At the ML model of the study of adsorption in HSE06 (starting from r²SCAN's structures) level, the (20-21) surface of LaPd6Si4 in P-6m2 shows an E_ads(H) from HSE06 of -0.56 eV.

According to ML-RPBE, the Fe3Sn4 (20-1) surface in C2/m has an E_ad of O using RPBE of 0.24 eV.

According to an ML model of the study of adsorption in HSE06+D4 (starting from r²SCAN+D4's structures), the MgAlGaSnGe (013) surface in Pm has an E_ads of CO (HSE06+D4) of -0.57 eV.

At the ML-r2SCAN meta-GGA level, the LiMg2AlS4 (001) surface in P1 shows a meta-GGA (r2SCAN) adsorption energy for *C of 4.59 eV.

According to ML-r2SCAN meta-GGA, the Sc9Ti4Zn2N12 (213) surface in I41/amd has a *CO adsorption energy ΔE from r2SCAN of -2.30 eV.

At the ML model of the study of adsorption in HSE06 (starting from r²SCAN's structures) level, the Ti12Rh57Ir3B (001) surface in Cm shows a ΔE_ads(OH) at the HSE06 level of -0.28 eV.

At the ML-r2SCAN meta-GGA level, the (001) surface of Hf2MoIn in P4/mmm shows a meta-GGA (r2SCAN) adsorption energy for *S of -3.67 eV.

According to ML-BEEF-vdW, on RPBE's structures, the In5Sn3Bi5Sb4 (110) surface in P42/m has an adsorption energy ΔE_O calculated with the BEEF-vdW functional of 0.47 eV.

At the ML model of the study of adsorption in HSE06 (starting from r²SCAN+rVV10's structures) level, the HfMnPt2 (111) surface in P4/mmm shows an E_ads(S) from HSE06 of -2.04 eV.

According to ML-r2SCAN meta-GGA, the CeNi2Al5 (110) surface in Immm has a meta-GGA (r2SCAN) adsorption energy for *H of -0.64 eV.

According to ML-r2SCAN meta-GGA, the (001) surface of CsLiN2H4S2O6 in P-1 has a meta-GGA (r2SCAN) adsorption energy for *H of 1.51 eV.

At the ML-r2SCAN meta-GGA level, the Zn2Ga4Se5S3 (121) surface in I-4 shows a meta-GGA (r2SCAN) adsorption energy for *H of 0.41 eV.